Machine-learning estimates, not calculations

[ML-predicted HSE06] wurtzite aluminum nitride, iron–tin defect pair (Fe_i–Sn_Al): binding energy (positive if they attract) (Fermi level at the valence band's top) = -1.57 eV
[surrogate HSE06] ferroelectric orthorhombic hafnium oxide, hydrogen–cobalt defect pair (H_i–Co_i) (remark: shallow levels aren't counted): transition level above valence band (0/-1) = 4.58 eV
[ML-predicted HSE06] 4H-silicon carbide in P63mc, no. 186, nitrogen–rhenium defect pair (N_i–Re_Si) (remark: shallow levels aren't counted): transition level above valence band (+2/+1) = 0.51 eV
[ML-predicted HSE06] HZO in Pc, no. 7, titanium–sulfur defect pair (TiZr–SO), chemically ordered alloy (remark: shallow levels aren't counted): transition level above valence band (-1/-2) = 5.05 eV
[estimated HSE06] cubic gallium arsenide, oxygen–aluminum defect pair (OAs–AlGa): binding energy (positive if they attract) (Fermi level at the conduction band's bottom) = 0.58 eV
[ML-estimated HSE06] alpha-Al2O3 in R-3c, As on O's site next to Si on Al's site: binding energy (positive if they attract) (As_O(-1) + Si_Al(+1) → As_O–Si_Al(0)) = 1.24 eV
[estimated HSE06] zinc-blende aluminum arsenide in F-43m, no. 216, fluorine–chlorine defect pair (FAs–ClAs): binding energy (positive if they attract) (Cl_As(+2) + F_As(0) → Cl_As–F_As(+2)) = 0.79 eV
[surrogate HSE06] anatase TiO2 in I41/amd, In on Ti's site next to Sc on Ti's site (remark: shallow levels aren't counted): transition level above valence band (+1/0) = 0.69 eV